Machine-learning estimates, not calculations

estimated DFT-HSE06 predicts that the Zr-N pair (Zr_Mo–N_i) in 2H-MoS2 (P6_3/mmc, no. 194) has an Eb for Fermi level at the conduction band minimum (energy cost of separating the pair) of -0.11 eV. surrogate DFT-HSE06 predicts that the Au-F pair (Au_C–F_i) in 3C-SiC has an Eb for (Au_C–F_i)^{-2} formed from Au_C^{-1} + F_i^{-1} (energy cost of separating the pair) of 0.64 eV. estimated DFT-HSE06 predicts that the B-Zr pair (B_Hf–Zr_Hf) in baddeleyite-type HfO2 has an Eb for (B_Hf–Zr_Hf)^{+2} formed from B_Hf^{+2} + Zr_Hf^{0} (energy cost of separating the pair) of 0.08 eV. ML-DFT-HSE06 gives the Mg-K pair (Mg_Ga–K_i) in zinc-blende GaP an Eb for (Mg_Ga–K_i)^{0} formed from Mg_Ga^{-1} + K_i^{+1} (energy cost of separating the pair) of 0.52 eV. surrogate DFT-HSE06 gives interstitial Fe next to interstitial Mn in diamond cubic Si (Fd-3m) an Eb for Fermi level in the middle of the gap (energy cost of separating the pair) of 0.46 eV. ML-estimated DFT-HSE06 gives the C-Li pair (C_Al–Li_Al) in w-AlN an Eb for (C_Al–Li_Al)^{0} formed from C_Al^{+1} + Li_Al^{-1} (energy cost of separating the pair) of 1.44 eV. ML-DFT-HSE06 gives the N-Cu pair (N_O–Cu_i) in rock-salt MgO an Eb for Fermi level at the valence band maximum (energy cost of separating the pair) of -1.31 eV. ML-predicted DFT-HSE06 gives the Hf-Li pair (Hf_Al–Li_Al) in alpha-Al2O3 (R-3c, no. 167) an Eb for (Hf_Al–Li_Al)^{0} formed from Hf_Al^{+1} + Li_Al^{-1} (energy cost of separating the pair) of 0.96 eV. ML-DFT-HSE06 gives the Fe-P pair (Fe_Sn–P_O) in rutile SnO2 an Eb for (Fe_Sn–P_O)^{0} formed from Fe_Sn^{0} + P_O^{0} (energy cost of separating the pair) of 0.76 eV. estimated DFT-HSE06 predicts that the Mn-O pair (Mn_Sc–O_Sc) in C-type Sc2O3 has an Eb for neutral defects (energy cost of separating the pair) of 0.91 eV. estimated DFT-HSE06 gives the F-La pair (F_N–La_Ga) in hexagonal GaN an Eb for (F_N–La_Ga)^{0} formed from F_N^{0} + La_Ga^{0} (energy cost of separating the pair) of 1.1 eV. estimated DFT-HSE06 gives Mg on In's site next to interstitial Cr in bixbyite In2O3 (Ia-3) an Eb for (Mg_In–Cr_i)^{+1} formed from Mg_In^{-1} + Cr_i^{+2} (energy cost of separating the pair) of 1.43 eV.